amorphous B50Co21N20H9 at 2.817 g/cm³ was studied in ML-r²SCAN+rVV10 (remark: a learned potential made the glass), where its average bond length equals 1.751 angstrom.
amorphous As$_{45}$Ge$_{35}$Te$_{20}$ was studied in ML-r²SCAN+rVV10 (remark: a learned potential made the glass), where its average bond length equals 2.538 angstrom.
amorphous Al$_2$O$_3$-SnO$_2$-ZnO (molar ratio 32.5:55.6:11.9) was studied in ML-r²SCAN+rVV10 (remark: a learned potential made the glass), where its average bond length equals 1.950 angstrom.
amorphous Hf75Y14Mg7Al4 oxide was studied in ML-r²SCAN+rVV10 (remark: a learned potential made the glass), where its average bond length equals 2.123 angstrom.
amorphous In62Sn24Al14 oxide was studied in ML-r²SCAN+rVV10 (remark: a learned potential made the glass), where its average bond length equals 2.095 angstrom.
Within ML-r²SCAN+rVV10, amorphous Si$_{0.67}$Al$_{0.33}$O$_{1.33}$N$_{0.33}$ (remark: a learned potential made the glass) is found to have an average bond length of 1.706 angstrom.
Within ML-r²SCAN, Zr$_{70}$Al$_{17}$B$_8$Cr$_5$ glass (remark: a learned potential made the glass) is found to have an average bond length of 3.060 angstrom.
Within ML-r²SCAN+rVV10, amorphous SnO$_2$-Ga$_2$O$_3$-WO$_3$ (molar ratio 49.4:20.5:30.1) (remark: a learned potential made the glass) is found to have an average bond length of 1.955 angstrom.